Rough figures, taken from calculations and perturbed at random.

For a vacancy–silver defect pair (Vac_O–Ag_Zn) in wurtzite zinc monoxide (P6₃mc, #186), approximate hybrid DFT (HSE06) gives the binding energy (positive if they attract) (between neutral defects) as about 2.15 eV.
In approximate hybrid DFT (HSE06), the binding energy (positive if they attract) (between neutral defects) associated with Cu on Zn's site next to Sn on Zn's site in wurtzite ZnO (P63mc) is about 0.73 eV.
Approximate hybrid DFT (HSE06) binding energy (positive if they attract) (between neutral defects) for a chlorine–arsenic defect pair (Clᵢ–As_Si) in diamond cubic elemental silicon (Fd3̄m, #227): about 0.7 eV.
Within approximate hybrid DFT (HSE06), the binding energy (positive if they attract) (between neutral defects) for an oxygen–arsenic defect pair (O_C–As_C) in carbon (Fd3̄m, #227) (remark: As_C–O_C(0) has rearranged away from the named sites) comes to about 4.48 eV.
[approximate hybrid DFT (HSE06)] The binding energy (positive if they attract) (between neutral defects) for a carbon–boron defect pair (C_Si–B_Si) in 4H-carborundum is 0.13 eV.
For reference, the approximate hybrid DFT (HSE06) binding energy (positive if they attract) (between neutral defects) for Ca on Zr's site next to Ta on Zr's site in monoclinic ZrO2 (P21/c) (remark: the host may rearrange around Ca_Zr(0)) is about 3.2 eV.
Approximate hybrid DFT (HSE06) puts the binding energy (positive if they attract) (between neutral defects) for a vacancy–chlorine defect pair (Vac_S–Cl_S) in 2H-tungsten(IV) sulfide at 0.35 eV.
Modelling a vacancy of O next to a vacancy of Si in Si2N2O (Cmc21) (remark: v_Si can rearrange into a lower defect) with approximate hybrid DFT (HSE06), one finds that the binding energy (positive if they attract) (between neutral defects) is about 2.75 eV.
The value we adopt for the approximate hybrid DFT (HSE06) binding energy (positive if they attract) (between neutral defects) of a chlorine–arsenic defect pair (Cl_C–As_Si) in 4H-carborundum is about 1.68 eV.
Question: For a fluorine–vacancy defect pair (Fᵢ–Vac_Ge) in α-germanium, what is the binding energy (positive if they attract) (between neutral defects) in approximate hybrid DFT (HSE06)? Answer: 1.85 eV.
Our approximate hybrid DFT (HSE06) estimate of the binding energy (positive if they attract) (between neutral defects) for a fluorine–tin defect pair (Fᵢ–Sn_Ga) in indium gallium zinc oxide (P2/m, #10, an ordered alloy) (remark: F_i can rearrange into a lower defect) is about 2.38 eV.
Method: approximate hybrid DFT (HSE06); property: binding energy (positive if they attract) (between neutral defects); structure: a vacancy–magnesium defect pair (Vac_O–Mg_Zn) in wurtzite zinc monoxide; value: 0.2 eV.
For the binding energy (positive if they attract) (between neutral defects) of Se on Si's site next to interstitial Si in diamond cubic Si (Fd-3m) (remark: Se_Si–Si_i(0) has rearranged away from the named sites), approximate hybrid DFT (HSE06) yields 3.9 eV.
The approximate hybrid DFT (HSE06) number for the binding energy (positive if they attract) (between neutral defects) of C on Al's site next to C on Al's site in α-Al2O3 (R-3c) (remark: the host may rearrange around C_Al–C_Al(0); C_Al–C_Al(0) may not be converged) is about 5.5 eV.
For the binding energy (positive if they attract) (between neutral defects) of a scandium–lithium defect pair (Sc_Mg–Li_Mg) in rock-salt magnesium monoxide, approximate hybrid DFT (HSE06) yields 6.9 eV.
Turning to a carbon–boron defect pair (C_N–B_Si) in β-trisilicon tetranitride (P6₃/m, #176), the approximate hybrid DFT (HSE06) binding energy (positive if they attract) (between neutral defects) amounts to 1.1 eV.
Within the approximate hybrid DFT (HSE06) approximation, the binding energy (positive if they attract) (between neutral defects) for an oxygen–lanthanum defect pair (O_F–La_Ca) in alpha-calcium difluoride takes the value 5.6 eV.
